{"formula": "Cu2MgSiSe2S2", "sg": "Fmm2", "case": "As on Si's site", "xc": "ML-r2SCAN with HSE06 band edges", "remark": "further charges may be stable", "(0/−) acceptor level below the conduction band [eV]": 0.94}
{"formula": "ordered ZnSiP0.5As1.5", "sg": "C2, No. 5", "case": "Li_{Zn} center", "xc": "ML-DD-RSH-CAM", "remark": "further charges may be stable", "(0/−) acceptor level below the conduction band [eV]": 1.78}
{"formula": "O11P2W2", "sg": "Pnma, No. 62", "case": "Nb_{W} center", "xc": "ML-r2SCAN with HSE06 band edges", "remark": "further charges may be stable", "(0/−) acceptor level below the conduction band [eV]": 2.37}
{"formula": "Nb2O8SeSr", "sg": "P21/c, No. 14", "case": "Nb_{Se} center", "xc": "ML-HSE06", "remark": "further charges may be stable", "(0/−) acceptor level below the conduction band [eV]": 0.67}